Surrogate-model predictions

Compound  Theory  Remark  Work of separation [J/m^2]
Mo3Ga(100) on Zr9S2(001)  ML-estimated r2SCAN+rVV10  -  4.55
HfIr3(111) on ScAl3(111)  ML-estimated r2SCAN+rVV10  -  5.05
Cr2AlC(0001) on Ta5Si3(101)  ML-estimated r2SCAN+rVV10  -  5.19
Cd(0001) on Li2O(111) (antifluorite structure)  ML-estimated r2SCAN+rVV10  this method failed a lab check: a work of adhesion's change between two substrates  0.46
Pt3Ge(112) on Hf5Te4(110)  ML-estimated r2SCAN+rVV10  -  2.41
ZnSnAs2(110) on SrNiF6(10-10)  ML-estimated r2SCAN+rVV10  -  1.06
tetragonal PbTiO3(210) on BaSnO3(110)  ML-estimated r2SCAN+rVV10  -  2.05
Ho(0001) on Sr4As2O(001)  ML-estimated r2SCAN+rVV10  this method failed a lab check: work of separation  1.11
Fd-3m YRh2(110) on P6/mmm HfB2(10-11)  ML-estimated r2SCAN+rVV10  -  4.09
YB4(100) on YPt3(100)  ML-estimated r2SCAN+rVV10  -  3.39
Pm-3m Fe4N(100) on Immm V3B4(001)  ML-estimated r2SCAN+rVV10  -  5.38
FePd(001) on monoclinic MoO2(010)  ML-estimated r2SCAN+rVV10  -  3.41
Ho(0001) on Mo5Si3(110)  ML-estimated r2SCAN+rVV10  -  3.66
Ti5Si4(001) on CaO2(001)  ML-estimated r2SCAN+rVV10  this method failed a lab check: work of separation  6.69
SrSn2As2(0001) on RbDyO2(10-14)  ML-estimated r2SCAN+rVV10  this method failed a lab check: work of separation  0.37
FePd(001) on GaAs(111)B  ML-estimated r2SCAN+rVV10  this method failed a lab check: work of separation  2.61
tetragonal GeO2(101) on K2Pt(111)  ML-estimated r2SCAN+rVV10  -  0.67
Nb(110)/WO3(001) (monoclinic tungsten trioxide structure) interface  ML-estimated r2SCAN+rVV10  this method failed a lab check: a work of adhesion's change between two substrates  2.69
Y(0001)/Re-ended ReB2(0001) (rhenium diboride structure) interface  ML-estimated r2SCAN+rVV10  this method has passed no lab check, and failed one on pairs that react  3.48
ZrIr3(111) on NaRhO2(0001)  ML-estimated r2SCAN+rVV10  this method failed a lab check: work of separation  0.97
Sr2GeSe4(100) on CuGaS2(110)  ML-estimated r2SCAN+rVV10  -  0.71
PtSn2(110) on YTaO4(11-1)  ML-estimated r2SCAN+rVV10  this method failed a lab check: work of separation  0.42
P4/mmm MnIr(112) on Pm-3m ZrRu(110)  ML-estimated r2SCAN+rVV10  -  4.33
Mo3Si(111) on Ti3AlC(111)  ML-estimated r2SCAN+rVV10  -  4.38